Surrogate-model predictions

According to ML-r2SCAN+rVV10, Fm-3m Ac(110) on P213 RuSi(110) (remark: this method failed a lab check: work of separation) has a work of interfacial separation of 2.9 J m-2.
According to ML-r2SCAN+rVV10, trigonal Ti6O (0001) on a hexagonal TaB2 (10-11) substrate has a work of interfacial separation of 4.32 J m-2.
According to ML-r2SCAN+rVV10, trigonal Er2O2Se (0001) on a cubic BAs (111)B substrate has a work of interfacial separation of 1.46 J m-2.
According to ML-r2SCAN+rVV10, Au (001) on a LiAlO2 (100) substrate (remark: this method failed a lab check: a work of adhesion's change between two substrates) has a work of separation (WoS) of 0.56 J m-2.
At the ML-r2SCAN+rVV10 level, hexagonal ScB2 (10-11) on a cubic Pd13Te3 (111) substrate shows a work of interfacial separation of 3.58 J m-2.
At the ML-r2SCAN+rVV10 level, hexagonal TaB2 (0001) on a tetragonal Co2B (101) substrate shows a work of interfacial separation of 5.31 J m-2.
At the ML-r2SCAN+rVV10 level, cubic YPt3 (110) on a tetragonal CuInS2 (101) substrate (remark: this method failed a lab check: work of separation) shows a work of interfacial separation of 2.27 J m-2.
According to ML-r2SCAN+rVV10, Rh (001) on a Mg-terminated MgB2 (0001) substrate (remark: this method has passed no lab check, and failed one on pairs that react) has a work of separation (WoS) of 4.33 J m-2.
At the ML-r2SCAN+rVV10 level, tetragonal Sn (100) on a tetragonal Mo3B2 (110) substrate shows a work of interfacial separation of 3.26 J m-2.
At the ML-r2SCAN+rVV10 level, hexagonal Ru7B3 (10-10) on a hexagonal ScB2 (10-11) substrate shows a work of interfacial separation of 4.3 J m-2.
According to ML-r2SCAN+rVV10, tetragonal ZnF2 (110) on a TiO2 (110) (P42/mnm) substrate has a work of interfacial separation of 0.44 J m-2.
At the ML-r2SCAN+rVV10 level, I-42d ZnCN2(110) on I4/mmm Sr2TiO4(110) shows a work of interfacial separation of 1.07 J m-2.
According to ML-r2SCAN+rVV10, R-3m YOF(0001) on Cccm SrGa2Te4(110) has a work of interfacial separation of 0.34 J m-2.
At the ML-r2SCAN+rVV10 level, Pm-3m SrMg(100) on I-4 BPO4(100) (remark: this method failed a lab check: work of separation) shows a work of interfacial separation of 1.06 J m-2.
According to ML-r2SCAN+rVV10, P-3m1 Ag2F(01-11) on P63/mmc Ti3AlC2(0001) has a work of interfacial separation of 4.03 J m-2.
At the ML-r2SCAN+rVV10 level, cubic InP (111)B on a trigonal Ge2As2Te5 (0001) substrate shows a work of interfacial separation of 0.48 J m-2.